Estimates, from a fitted model

Columns: ML-estimated band gap [electronvolts]; ML-estimated Debye temperature [kelvin]; ML-estimated incompressibility [GPa]; ML-estimated coefficient of thermal conductivity [W/(m K)]; ML-estimated zero-frequency dielectric constant
Ba3TlS4F: 2.5 199 40.1 0.70 14
K3WClO4: 5.1 224 26.3 1.3 6.1
SbTeN: 0.72 202 39.0 3.5 37
Rb2Sr7SiGe3S16: 3.3 253 34.8 0.8 10
P3ClO8: 6.7 344 25.9 3.0 5.2
Cu6PS5Br0.95Cl0.05: 2.2 277 73 0.9 10
ZnSi0.95Sn0.05P2: 2.1 458 94 17 11
BaHgPdSe4: 1.4 167 34.8 0.66 17
cubic LiCr1.04Mn0.96O4 (Fd-3m): 1.4 547 120 4.0 12
Mg2Sn0.83Ge0.17: 0.36 366 44.0 3.8 23
ZnGeSb2: 0.54 259 57 7.4 17
Ba3Sc3(Mn3O7)2: 2.2 427 123 2.9 20
RbP0.96V0.04PbO4: 4.1 235 30.9 1.0 17
CaZn1.4Cd0.6P2: 1.8 369 68 3.7 17
As2SSe2: 1.9 187 17.0 1.3 13
Cs3Sb1.05Bi0.95Cl9: 2.8 150 15.3 0.31 12